Estimated by a model fitted to DFT

estimated r²SCAN+rVV10 gives a rhombohedral NaNO3 (10-14)/orthorhombic AlGaN2 (010) [wurtzite (10-10)] junction an interface separation energy of 0.86 J/m^2. estimated r²SCAN+rVV10 predicts that Pb (001) on top of V2O5 (001) (remark: this method failed a lab check: a work of adhesion's change between two substrates) has a work of interfacial separation per unit area of 0.62 J/m^2. estimated r²SCAN+rVV10 gives RuAl (110) on top of OsB2 (210) (remark: this method has passed no lab check, and failed one on pairs that react) a work of interfacial separation per unit area of 3.79 J/m^2. estimated r²SCAN+rVV10 gives a TaN (11-20) [P-6m2]/cubic Ar (100) junction (remark: this method failed a lab check: work of separation) an interface separation energy of 0.18 J/m^2. estimated r²SCAN+rVV10 predicts that P4/mmm NbIr(101) on Cmce Ga(111) has an interface separation energy of 3.11 J/m^2. estimated r²SCAN+rVV10 predicts that a cubic NbN (100)/rhombohedral CsICl2 (01-12) junction (remark: this method failed a lab check: work of separation) has an interface separation energy of 1.16 J/m^2. estimated r²SCAN+rVV10 gives Ta (110) on top of Ga-terminated Ti2GaC (0001) (remark: this method has passed no lab check, and failed one on pairs that react) a work of interfacial separation per unit area of 4.26 J/m^2. estimated r²SCAN+rVV10 predicts that a B3 BeTe (110)/triclinic Te3SeO8 (001) junction has an interface separation energy of 0.35 J/m^2. estimated r²SCAN+rVV10 predicts that a cubic Laves phase YPt2 (110)/cubic HfRu (110) junction has an interface separation energy of 3.92 J/m^2. estimated r²SCAN+rVV10 gives an orthorhombic YSi (111)/hexagonal Ho (10-10) junction an interface separation energy of 2.26 J/m^2. estimated r²SCAN+rVV10 gives a cubic HfB12 (100)/cubic LaSn3 (100) junction an interface separation energy of 2.18 J/m^2. estimated r²SCAN+rVV10 gives a face-centered cubic Rh (111)/α-Li2O (111) junction (remark: this method failed a lab check: work of separation) an interface separation energy of 0.89 J/m^2. estimated r²SCAN+rVV10 predicts that Ce (111) on top of Ca-terminated CaTiO3 (010) (remark: this method failed a lab check: a work of adhesion's change between two substrates) has a work of interfacial separation per unit area of 1.57 J/m^2. estimated r²SCAN+rVV10 predicts that a trigonal PtSe2 (0001)/cubic Cs2PbCl6 (111) junction (remark: this method failed a lab check: work of separation) has an interface separation energy of 0.3 J/m^2. estimated r²SCAN+rVV10 predicts that a Co2Si-type Ni2Ge (100)/orthorhombic NiGe (001) junction has an interface separation energy of 2.41 J/m^2. estimated r²SCAN+rVV10 gives a hexagonal Hf (10-10)/tetragonal Zr2Ni (211) junction an interface separation energy of 3.91 J/m^2. estimated r²SCAN+rVV10 predicts that Fm-3m YB12(111) on P42/mnm MgH2(101) (remark: this method failed a lab check: work of separation) has an interface separation energy of 2.71 J/m^2. estimated r²SCAN+rVV10 predicts that Pnma Ni2Si(100) on P4/mmm K2PtCl4(201) (remark: this method failed a lab check: work of separation) has an interface separation energy of 0.6 J/m^2. estimated r²SCAN+rVV10 predicts that Pnma TiSi(001) on C2/c SrSiO3(10-1) (remark: this method failed a lab check: work of separation) has an interface separation energy of 1.21 J/m^2. estimated r²SCAN+rVV10 gives Fe(110) on Sn-ended SrSnO3(010) (orthorhombic perovskite structure) (remark: this method failed a lab check: a work of adhesion's change between two substrates) a work of interfacial separation per unit area of 2.54 J/m^2. estimated r²SCAN+rVV10 gives P63mc MoN(10-10) on Pm-3m NdCd(100) an interface separation energy of 3.13 J/m^2. estimated r²SCAN+rVV10 predicts that a L21 Co2MnGe (100)/tetragonal FePt (101) junction has an interface separation energy of 4.37 J/m^2. estimated r²SCAN+rVV10 gives a cubic Laves phase ScNi2 (110)/D019 Ti3Al (0001) junction an interface separation energy of 4.3 J/m^2. estimated r²SCAN+rVV10 predicts that a NaCl-type TbAs (100)/cubic GaSb (100) junction (remark: this method failed a lab check: work of separation) has an interface separation energy of 1.08 J/m^2.